Neural-network predictions for real and hypothetical materials (not simulated directly).

compound, symmetry, theory, DOS at the Fermi level [per eV per atom]
YAuCo, "Pnma, #62", ML-DFT (r2SCAN), 0.506